A machine-learned model estimated all of the following values to approximate the stated functional; they are not calculations or measurements. Some random noise has been added.

ML-estimated r2SCAN+rVV10 work of separation (relaxed separated slabs minus the joined interface, per unit area, with the impurity on its preferred side) for Ni(001) deposited over 5.1 Cl atoms per square nanometre on β-gallia-type Ga2O3(010) (remark: this method failed a lab check: a work of adhesion's change between two substrates): about 0.3 J/m2.
According to ML-estimated r2SCAN+rVV10, the impurity-modified work of separation for the Be(0001)/rhombohedral MoB2-type MoB2(10-14) junction incorporating O at 0.19 monolayer coverage (remark: this method has passed no lab check, and failed one on pairs that react) equals 2.4 J/m².
With exchange and correlation described by ML-estimated HSE06, the binding energy (cost of moving the two defects far apart, all species neutral) for a pair of adjacent defects in HfO2 (P21/c) comprising As substituting for O and the F_O substitutional defect is about 2.92 eV.
The ML-estimated r2SCAN number for the interfacial work of separation of Hf-ended orthorhombic perovskite-type SrHfO3(101) covered first with 1.4e15 atoms/cm² of B and then with Au(001) (remark: not checked against measurements) is 1.2 J/m².
For a system consisting of vanadium at an interstitial site and the Bi_As substitutional defect in adjacent positions in the InGaAs2 (P-4m2) lattice (remark: all defects neutral), the ML-estimated HSE06 pairwise binding energy is about 0.2 eV.
Property: pair stabilization energy (energy saved by combining two neutral defects into a neutral complex); system: the nearest-neighbour pair of a single S atom replacing Se and interstitial Fe in zinc-blende ZnSe; ML-estimated HSE06 value: 1.0 eV.
ML-estimated HSE06 predicts the total association energy (energy released when the vacancy and all dopants come together, all species neutral) for a vacancy with two C and one Be on neighbouring lattice sites in Si to be 2.2 eV.
Checked the ML-estimated HSE06 pair binding energy (neutral charge states, negative if unbound) for the first-neighbour pair formed by La substituting for Zn and the Hf-on-In substitution in crystalline InGaZnO4, with Ga and Zn ordered in rows and got 0.8 eV.
